Estimates from a network trained on simulations for possibly hypothetical materials:

With ML-r²SCAN, we obtain for ThAg₄IrI₁₂ (space group P4₂/mnm) a hole effective mass of 1.29 m_e.